| Formula | Space group | System | Theory | Solution energy E_sol (elemental solute reference) [eV] |
|---|---|---|---|---|
| Mo | Im-3m | dilute Ti solute | ML-r2SCAN | -0.98 |